Machine-learning estimates, not calculations

1. wurtzite GaN, Sc at a site normally held by Ga and one Hf atom in place of a host Ga atom on neighbouring sites: ML-estimated HSE06 binding energy (positive if they attract) (Fermi level at the conduction band's bottom) 0.1 eV
2. beta-Ga2O3, Sc_Ga-O_i pair: surrogate HSE06 (remark: shallow levels aren't counted) +1/0 level below the conduction band minimum 2.8 eV
3. MgO (Fm-3m), Sc on Mg's site next to interstitial Fe: ML-predicted HSE06 (remark: shallow levels aren't counted) +3/+2 transition level relative to the CBM (downward) 4.36 eV
4. 4H-SiC, Mo at a site normally held by C directly beside an extra Na atom between lattice sites: estimated HSE06 (remark: shallow levels aren't counted) position of the +3/+2 level above the VBM 1 eV
5. diamond, Pd on C's site next to a vacancy of C: ML-predicted HSE06 (remark: shallow levels aren't counted) +1/0 level relative to the VBM 1.05 eV
6. HfZrO4 (Pc), substitutional Ba on the Hf sublattice paired with a Ga_O substitution, an ordered alloy: surrogate HSE06 (remark: shallow levels aren't counted) CBM-referenced depth of ε(+4/+3) 4.86 eV
7. YF3 (Pnma), Br migration by the interstitial mechanism, orthorhombic, charge +1: surrogate r2SCAN migration barrier 0.89 eV
8. wurtzite ZnO, C_Zn-In_Zn pair: ML-predicted HSE06 energy gain upon C_Zn(+2) + In_Zn(+1) → C_Zn–In_Zn(+3) -0.6 eV